Approximate values: calculated results with some random noise added.

The table lists the approximate r2SCAN+rVV10 with HSE06 band edges conduction band offset of MoS2 with respect to SnS2 for a MoS2/SnS2 van der Waals heterostructure as 0.91 eV.
Within the approximate r2SCAN+rVV10 with HSE06 band edges approximation, the conduction band offset of ZrNBr with respect to MoSi2N4 for a ZrNBr/MoSi2N4 van der Waals heterostructure takes the value -0.87 eV.
For a WSTe/HfNBr van der Waals heterostructure, the conduction band offset of WSTe with respect to HfNBr at the approximate r2SCAN+rVV10 with HSE06 band edges level of theory is 1.38 eV.
The approximate r2SCAN+rVV10 with HSE06 band edges result for the conduction band offset of HfS2 with respect to MgAl2S4 of HfS2 on MgAl2S4 is about -2.1 eV.
At the approximate r2SCAN+rVV10 with HSE06 band edges level, the conduction band offset of GeI2 with respect to PdS2 for a GeI2/PdS2 van der Waals heterostructure is 0.23 eV.
